Estimated by a model fitted to DFT

D03 Fe3Al(100) on top of orthorhombic Ba2PdF6(100) by ML-estimated r²SCAN+rVV10 (remark: this method failed a lab check: work of separation) → interface separation energy 1.3 J/m2
cubic Mo3Ge(110) on top of rhombohedral Ni3Se2(10-11) by ML-estimated r²SCAN+rVV10 → interface separation energy 3 J/m2
I4/mmm NbPd3(112) on Fd-3m ZrMo2(111) by ML-estimated r²SCAN+rVV10 → interface separation energy 4.6 J/m2
Pm-3m HoTl(110) on P6322 Ni3N(10-11) by ML-estimated r²SCAN+rVV10 → interface separation energy 3.6 J/m2
CrB-type NiB(010) on top of cubic CdS(110) by ML-estimated r²SCAN+rVV10 (remark: this method failed a lab check: work of separation) → interface separation energy 0.9 J/m2
hexagonal Ru(10-11) on top of fcc Co(111) by ML-estimated r²SCAN+rVV10 → interface separation energy 5 J/m2
zinc-blende ZnTe(111)B on top of orthorhombic CsS(010) by ML-estimated r²SCAN+rVV10 → interface separation energy 0.4 J/m2
cubic ZnFe2O4(100) on top of hexagonal ZnS(10-10) [4H polytype] by ML-estimated r²SCAN+rVV10 → interface separation energy 0.9 J/m2